Estimates, from a fitted model

# ML-estimated static dielectric constant; ML-estimated forbidden gap [electron volts]
MgTaBiO5 36.7 3.33
BaHoKSe3 11.4 2.96
Rb3Tb2Br9 7.8 4.73
Sr0.98Ba0.02NaNdGe3O9 10.9 4.65
CeGeSbO6 13.4 3.25
FeGaAl6Mn3Te15 11.5 1.41
Cr3Al2O12 [#60] 6.9 2.47
RbSi3NiAs3O15 6.2 4.61